## Mg(0001)/Sr-terminated SrSnO3(010) interface
ML-r²SCAN+rVV10 results
remark: this method failed a lab check
interface separation energy: 0.9 J m-2

## monoclinic V3Mo7 (131) surface (space group C2/m, No. 12)
ML-r2SCAN results
workfunction: 4.4 eV

## monoclinic NbCu6BO8 (space group P21, No. 4)
ML-r2SCAN results
estimated E_g: 0.2 eV

## NiSi2(110)–monolayer BiOI interface
ML-r²SCAN+rVV10 with HSE06 band edges results
remark: this method failed a lab check
barrier height Φ_Bn: -0.2 eV

## NbRuSb (space group F-43m), C on Sb's site
ML-DD-RSH-CAM results
remark: further charges may be stable
(+/0) defect level above the top of the valence band: 0.3 eV

## moskvinite KNa2YSi6O15, substitutional Al on the Si site
ML-r²SCAN with HSE06 band edges results
remark: further charges may be stable
(0/-) defect level above the top of the valence band: 1.6 eV

## amorphous S80Mg20 oxide
ML-r2SCAN results
remark: a learned potential made the glass
estimated E_gap (incl. tail states): 4.2 eV

## monoclinic Ca3Ga2Cl8 (space group C2/m, No. 12)
ML-r²SCAN+rVV10 results
E_f: -2.2 eV per atom